Values estimated by a neural network for possibly hypothetical materials (not first-principles results).

Formula  Symmetry  Method  Sunlight absorbed by an opaque piece [%]
NaAl3  R-3m, No. 166  ML-r2SCAN meta-GGA  24.0
Sc3Zr3PdSe2  C2/m, No. 12  ML-r2SCAN meta-GGA  44.0
La3Ir2Pt2P4  Immm, No. 71  ML-r2SCAN meta-GGA  54.5
NaMn3Se6  P-3m1, No. 164  ML-r²SCAN+rVV10  60.8
Nb9Ga6Ag5  P2/c, No. 13  ML-r2SCAN meta-GGA  41.0
SrAl2ZnPt20  Pm, No. 6  ML-r2SCAN meta-GGA  31.3
Lu2Ni2Pb  Fddd, No. 70  ML-r2SCAN meta-GGA  41.9
Nb2In10Ga3Mo5  P321, No. 150  ML-r2SCAN meta-GGA  45.2
WMnRuSb  F-43m, No. 216  ML-r2SCAN meta-GGA  44.8
DyCo2Ge2  P312  ML-r2SCAN meta-GGA  49.1
SrFeZnBi2  P4/nmm, No. 129  ML-r2SCAN meta-GGA  49.2
LaNi2Ge2  P4/nmm, No. 129  ML-r2SCAN meta-GGA  43.7
Ho4B3N4  P-1, No. 2  ML-r2SCAN meta-GGA  62.9
Pt5Sb  P-62m  ML-r2SCAN meta-GGA  35.4
Mg3ScGa14Cu4  Pmm2  ML-r2SCAN meta-GGA  23.8
Er6As2Te3Au  C2/m  ML-r²SCAN+rVV10  59.2
Ba2Ac2S3  C2/c  ML-r²SCAN+rVV10  57.7
YbNiMg  Pnma, No. 62  ML-r2SCAN meta-GGA  32.5
Sr2Ca3Mg2UZn4  Pmmm, No. 47  ML-r2SCAN meta-GGA  35.8
Ca2Ir2In3Ga  Cm  ML-r2SCAN meta-GGA  41.3
Ba2ScIn6Ga7Pd6  Cm  ML-r2SCAN meta-GGA  34.5
Fe4AlGaC2  P-6m2, No. 187  ML-r2SCAN meta-GGA  48.3
Ca8Si6Ge3IrPd6  C2, No. 5  ML-r2SCAN meta-GGA  49.9
La3Ti3As2O6  P1, No. 1  ML-r²SCAN+rVV10  72.9